Machine-learning estimates, not calculations

1. P63/mmc Ti2GaC(0001) on Pm-3m HoHg(111): estimated r2SCAN+rVV10 W_sep 3.11 J/m2
2. Pb(001) on Ta-ended Ta2N(0001) (ε-Fe2N type): estimated r2SCAN+rVV10 (remark: this method has passed no lab check, and failed one on pairs that react) W_sep 2.56 J/m2
3. Chevrel-phase Mo3Te4(10-11) deposited on rhombohedral ZnPdF6(01-12): estimated r2SCAN+rVV10 (remark: this method failed a lab check: work of separation) W_sep 0.75 J/m2
4. Pm-3m LaZn(100) on P4/nmm BiOF(001): estimated r2SCAN+rVV10 (remark: this method failed a lab check: work of separation) W_sep 1.25 J/m2
5. β-ThCl4(100) deposited on rhombohedral RbSmSe2(0001): estimated r2SCAN+rVV10 W_sep 0.3 J/m2
6. cubic SrHg(110) deposited on rhombohedral KYS2(0001): estimated r2SCAN+rVV10 (remark: this method failed a lab check: work of separation) W_sep 0.46 J/m2
7. bcc Nb(110) deposited on tetragonal NiF2(110): estimated r2SCAN+rVV10 (remark: this method failed a lab check: work of separation) W_sep 1.21 J/m2
8. Ir(111) on MgF2(100) (rutile structure): estimated r2SCAN+rVV10 (remark: this method failed a lab check: a work of adhesion's change between two substrates) W_sep 0.44 J/m2
9. P42/mnm FeF2(001) on Fm-3m CaTe(100): estimated r2SCAN+rVV10 W_sep 1.42 J/m2
10. rhombohedral LaCuO2(01-12) deposited on tetragonal CdGeAs2(100): estimated r2SCAN+rVV10 W_sep 0.87 J/m2
11. α-BiTaO4(010) deposited on orthorhombic LaInO3(110): estimated r2SCAN+rVV10 W_sep 1.13 J/m2
12. hcp Tl(10-10) deposited on hexagonal WSe2(0001): estimated r2SCAN+rVV10 (remark: this method failed a lab check: work of separation) W_sep 0.46 J/m2
13. monoclinic TaAs2(20-1) deposited on tetragonal VNi3(001): estimated r2SCAN+rVV10 W_sep 3.62 J/m2
14. Cmcm NbB(001) on Pnma Pt2Ge3(100): estimated r2SCAN+rVV10 W_sep 3.36 J/m2
15. cubic V3Si(110) deposited on rhombohedral Y6WO12(01-12): estimated r2SCAN+rVV10 (remark: this method failed a lab check: work of separation) W_sep 2.65 J/m2
16. tetragonal Hf3Ge2(111) deposited on hexagonal Zn(0001): estimated r2SCAN+rVV10 W_sep 2.68 J/m2
17. Cmce BaB2Se6(001) on Pnma YScO3(001): estimated r2SCAN+rVV10 W_sep 0.51 J/m2
18. tetragonal Mo5Ge3(110) deposited on fcc Ag(110): estimated r2SCAN+rVV10 W_sep 2.38 J/m2
19. Chevrel-phase Mo3Te4(10-11) deposited on tetragonal YB4(001): estimated r2SCAN+rVV10 W_sep 1.98 J/m2
20. orthorhombic CoGe2(111) deposited on tetragonal Sn(110): estimated r2SCAN+rVV10 W_sep 1.6 J/m2
21. P63/mmc Tl(10-10) on Im-3m W(110): estimated r2SCAN+rVV10 W_sep 2.19 J/m2
22. P213 PtAl(110) on Fm-3m Rh(100): estimated r2SCAN+rVV10 W_sep 4.22 J/m2
23. hexagonal Re(0001) deposited on CaCu5-type ThIr5(0001): estimated r2SCAN+rVV10 W_sep 5.93 J/m2
24. orthorhombic PtSi(101) deposited on hexagonal Mg3BN3(10-10): estimated r2SCAN+rVV10 (remark: this method failed a lab check: work of separation) W_sep 1.73 J/m2
25. tetragonal MoSi2(101) deposited on cubic HfN(100): estimated r2SCAN+rVV10 W_sep 2.47 J/m2
26. bcc V(110) deposited on NaTl-type LiGa(110): estimated r2SCAN+rVV10 W_sep 3.31 J/m2
27. Fm-3m Co2MnSn(111) on Fm-3m TiN(100): estimated r2SCAN+rVV10 W_sep 3.17 J/m2
28. P3121 Se(10-10) on Fm-3m PbS(100): estimated r2SCAN+rVV10 W_sep 0.38 J/m2
29. bcc W(111) deposited on rhombohedral YOF(01-12): estimated r2SCAN+rVV10 (remark: this method failed a lab check: work of separation) W_sep 1.37 J/m2
30. B20 PdGa(100) deposited on orthorhombic P2O5(100): estimated r2SCAN+rVV10 (remark: this method failed a lab check: work of separation) W_sep 0.27 J/m2
31. orthorhombic W2C(010) deposited on SiO2(100) (P41212): estimated r2SCAN+rVV10 (remark: this method failed a lab check: work of separation) W_sep 3.04 J/m2
32. cubic LaMg(100) deposited on TiSi2(001) (Cmcm): estimated r2SCAN+rVV10 W_sep 2.3 J/m2